README: all listed values are machine-learned estimates of what the stated method would give and should not be cited as calculations or measurements. Some random noise has been added.

The ML-predicted r2SCAN+rVV10 functional places the separation energy per unit area (after relaxation, impurity kept on the side that minimizes the energy) for an interface holding S at a coverage of 0.39 ML between TiN(001) and MoB(112) (α-MoB structure) (remark: this method has passed no lab check, and failed one on pairs that react) at about 1.1 J/m².
When CuAu(101) on 4H-type SiC(11-20) with C at a dose of 9.3e14 cm^-2 between them (remark: not checked against measurements) is treated with ML-predicted r2SCAN, the relaxed separation energy per unit area is about 0.9 J/m².
For the Pt(111)/SrF2(110) (fluorite structure) stack with Ti impurities at 5.7e14 cm⁻² between the layers (remark: not checked against measurements), we find the ML-predicted r2SCAN relaxed separation work to be about 1.5 J/m2.
Method: ML-predicted r2SCAN+rVV10; property: interfacial work of separation (both surfaces relaxed, impurity retained by the one that binds it more strongly); structure: a film of Pd(111) on PtCoO2(01-12) (delafossite structure) with S at an areal density of 9.7 nm^-2 at the interface (remark: this method has passed no lab check, and failed one on pairs that react); value: 1.1 J/m².
Note on TiN(001) on ζ-Fe2N-type Mo2C(111) with 0.22 ML of B where the two meet (remark: not checked against measurements): relaxed separation energy per unit area with ML-predicted r2SCAN is about 1.74 J/m².
Within ML-predicted r2SCAN, the separation energy per unit area (after relaxation, impurity kept on the side that minimizes the energy) for Sb(0001)/GaN(11-20) (wurtzite structure) with 9.7 F atoms per square nanometre between film and substrate (remark: not checked against measurements) comes to 0.7 J/m².
The relaxed separation energy per unit area that ML-predicted r2SCAN assigns to the Ta(110)-on-AlN(11-20) (wurtzite structure) interface carrying 0.95 ML of S (remark: not checked against measurements) is 0.52 J/m2.
Checked the ML-predicted r2SCAN relaxed work of separation for Ni(111)/β-silicon nitride-type Si3N4(0001) with an amount of Cl equivalent to 0.33 ML between film and substrate (remark: not checked against measurements) and got about 0.0 J/m².
Property: relaxed work of separation; system: the W(110)/rock salt-type MgO(110) stack with 0.68 ML of Ti between the layers (remark: this method failed a lab check: a work of adhesion's change between two substrates); ML-predicted r2SCAN+rVV10 value: about 2.8 J/m2.
At the ML-predicted r2SCAN+rVV10 level, the work of separation for a film of W(110) on MoN(10-11) (δ-MoN structure) with Cl at an areal density of 11.6 nm^-2 at the interface (remark: this method has passed no lab check, and failed one on pairs that react) is about 1.7 J/m².
The predicted relaxed separation work for a film of Nb(110) on β-YF3-type YF3(010) with 6.0 N atoms per square nanometre at the interface (remark: this method failed a lab check: a work of adhesion's change between two substrates), using ML-predicted r2SCAN+rVV10, is 0.9 J/m².
